Estimates, from a fitted model

# ML-estimated refraction index; ML-estimated shear modulus [GPa]
Cu2SiW3O13: 2.1 47.2
P4mm Cs4SeS: 2.0 6.1
GaMg2LiCO6: 1.7 56
FeHo2K2Cl10: 1.7 10.2
Mg2Cs2Te3O12: 1.8 42.1
Co3InOF7: 1.6 35.7
Rb0.2Cs0.8ClO3: 1.5 7.6
Ag2CdLi4S2O10: 1.7 23.6
Pnma N2H8MgF4: 1.4 20.0
MgH2SeO5: 1.6 31.4
FeLiK3Cl6: 1.6 10.5
GaH3: 1.8 7.9
LiBrO3: 1.7 19.4
Ca3TbGa2P5: 3.3 38.1
Ce2ZnCa2O7: 2.1 56
Pb6Zn9V10Se8S6: 3.4 30.4
Lu2FeIO4: 2.2 42.0
CaBr2O6: 1.7 17.4
AgAl2Te3Br: 2.5 12.4
SnB4S6.94Se0.06: 2.7 31.9
Co3Li3C6N8: 1.8 20.3
ZrPr2Rb2O6: 1.9 43.9
P213 Rb3N: 2.0 3.64
AlSb0.9P0.1: 3.3 32.1
SnV2CaO7: 1.9 39.7
SrYbCl3O7: 1.7 15.5
NiH6N2I2: 1.9 9.2
N2SnSr: 2.6 79
Fm-3m BiKNa2F6: 1.5 17.8
magnesium germanium phosphide: 3.0 32.9
Li0.75Na0.25FePHO5: 1.8 47.3
AuLiC2N2: 1.8 11.5